Surrogate-model predictions for possibly hypothetical materials (not calculations)

According to ML-DFT-r2SCAN, Y$_{24}$Al$_{4}$Co$_{2}$Pd$_{3}$ (I4/mmm) has a plasma frequency of 1.4 eV.
According to ML-PBEsol+U, Fr$_{2}$S$_{2}$O$_{7}$ (P-1) (remark: without LO-TO splitting) has a highest zone-center phonon of 1246 cm-1.